Estimates for ideal, clean interfaces

At the ML-estimated r2SCAN+rVV10 level, Co(0001) on N-ended TaN(11−21) (ε-TaN structure) (remark: this method has passed no lab check, and failed one on pairs that react) shows a separation work of 3.4 J m-2.
At the ML-estimated r2SCAN+rVV10 level, a CuAu(101) coating on Ta2Si(101) (remark: this method has passed no lab check, and failed one on pairs that react) shows a separation work of 3.3 J m-2.
At the ML-estimated r2SCAN+rVV10 level, a film of YSi2(10-10) (P6/mmm) on Mg3Sb2(0001) (P-3m1) (remark: this method failed a lab check: work of separation) shows an ideal work of separation (W_sep) of 1 J m-2.
At the ML-estimated r2SCAN+rVV10 level, P4/mcc NbTe4(110) on Immm LiC(101) (remark: this method failed a lab check: work of separation) shows an ideal work of separation (W_sep) of 0.2 J m-2.
At the ML-estimated r2SCAN+rVV10 level, a film of SrHg(110) (Pm-3m) on NiB(010) (Cmcm) shows an ideal work of separation (W_sep) of 2.1 J m-2.
According to ML-estimated r2SCAN+rVV10, a film of YRh2(110) (Fd-3m) on Ru(0001) (P6_3/mmc) has an ideal work of separation (W_sep) of 3.9 J m-2.
At the ML-estimated r2SCAN+rVV10 level, a film of NdB6(111) (Pm-3m) on Ir(110) (Fm-3m) shows an ideal work of separation (W_sep) of 3.5 J m-2.
According to ML-estimated r2SCAN+rVV10, a Ni(001) coating on ThO2(111) (remark: this method failed a lab check: a work of adhesion's change between two substrates) has a separation work of 1.6 J m-2.
According to ML-estimated r2SCAN+rVV10, a Sn(100) coating on ZnTiO3(10−14) (remark: this method failed a lab check: a work of adhesion's change between two substrates) has a separation work of 0.5 J m-2.
According to ML-estimated r2SCAN+rVV10, a film of Cr(100) (Im-3m) on MgAu(100) (Pm-3m) has an ideal work of separation (W_sep) of 2.7 J m-2.
At the ML-estimated r2SCAN+rVV10 level, a film of Ta2C(0001) (P-3m1) on 6H SiC(0001)B (remark: this method failed a lab check: work of separation) shows an ideal work of separation (W_sep) of 5.6 J m-2.
According to ML-estimated r2SCAN+rVV10, P63/mmc Ti2GaN(0001) on Cmcm FeAl6(100) has an ideal work of separation (W_sep) of 3.7 J m-2.
According to ML-estimated r2SCAN+rVV10, a film of SrSn(001) (Cmcm) on YVO4(110) (I4_1/amd) (remark: this method failed a lab check: work of separation) has an ideal work of separation (W_sep) of 0.7 J m-2.
At the ML-estimated r2SCAN+rVV10 level, a film of ScS(100) (Fm-3m) on AuZn(111) (Pm-3m) shows an ideal work of separation (W_sep) of 1.4 J m-2.
According to ML-estimated r2SCAN+rVV10, a film of HfZrO4(101) (P-1) [baddeleyite (-101)] on SrCaSn(100) (Pnma) has an ideal work of separation (W_sep) of 1.3 J m-2.
At the ML-estimated r2SCAN+rVV10 level, Pnma SrTa2O6(100) on Pnma Sb2S3(100) shows an ideal work of separation (W_sep) of 0.6 J m-2.
According to ML-estimated r2SCAN+rVV10, a film of CrB(111) (Cmcm) on BaAgSb(10-10) (P6_3/mmc) (remark: this method failed a lab check: work of separation) has an ideal work of separation (W_sep) of 1.4 J m-2.
According to ML-estimated r2SCAN+rVV10, a film of BeAl2O4(010) (Pnma) on AlSb(110) (F-43m) has an ideal work of separation (W_sep) of 0.6 J m-2.
According to ML-estimated r2SCAN+rVV10, R-3 CaSnO3(0001) on F-43m CdTe(111)A has an ideal work of separation (W_sep) of 0.7 J m-2.
According to ML-estimated r2SCAN+rVV10, a film of PrB6(111) (Pm-3m) on TmTl(110) (Pm-3m) has an ideal work of separation (W_sep) of 1.9 J m-2.
At the ML-estimated r2SCAN+rVV10 level, a film of MgPd(111) (Pm-3m) on MoB(001) (I4_1/amd) shows an ideal work of separation (W_sep) of 3.1 J m-2.
At the ML-estimated r2SCAN+rVV10 level, Cmce P(010) on Pnma LaFeO3(100) shows an ideal work of separation (W_sep) of 0.4 J m-2.
At the ML-estimated r2SCAN+rVV10 level, Pm-3m YMg(100) on Pmn21 Cu2MgSiS4(010) (remark: this method failed a lab check: work of separation) shows an ideal work of separation (W_sep) of 2.6 J m-2.
At the ML-estimated r2SCAN+rVV10 level, Pm-3n V3Si(100) on Cmcm SnSe(010) (remark: this method failed a lab check: work of separation) shows an ideal work of separation (W_sep) of 2.1 J m-2.
According to ML-estimated r2SCAN+rVV10, a film of CoPt(101) (P4/mmm) on W(111) (Pm-3n) has an ideal work of separation (W_sep) of 5 J m-2.
According to ML-estimated r2SCAN+rVV10, a film of Ti(10-10) (P6_3/mmc) on LiPd(10-11) (P-6m2) has an ideal work of separation (W_sep) of 3.2 J m-2.
At the ML-estimated r2SCAN+rVV10 level, Im-3m Li(110) on F-43m CuI(111)B (remark: this method failed a lab check: work of separation) shows an ideal work of separation (W_sep) of 1 J m-2.
At the ML-estimated r2SCAN+rVV10 level, a film of Ti(10-10) (P6_3/mmc) on CuAl2(211) (I4/mcm) shows an ideal work of separation (W_sep) of 3.7 J m-2.
According to ML-estimated r2SCAN+rVV10, a film of BaGeF6(10-10) (R-3m) on LuTaO4(010) (P2/c) has an ideal work of separation (W_sep) of 0.5 J m-2.
At the ML-estimated r2SCAN+rVV10 level, P63/mmc Zr(0001) on Fd-3m Ti2C(110) shows an ideal work of separation (W_sep) of 4.3 J m-2.
At the ML-estimated r2SCAN+rVV10 level, Pm-3m TmAu(110) on I4/mmm Bi2O2Se(103) (remark: this method failed a lab check: work of separation) shows an ideal work of separation (W_sep) of 2.2 J m-2.
At the ML-estimated r2SCAN+rVV10 level, P6/mmm VB2(10-11) on P-6m2 TaN(10-10) shows an ideal work of separation (W_sep) of 2.1 J m-2.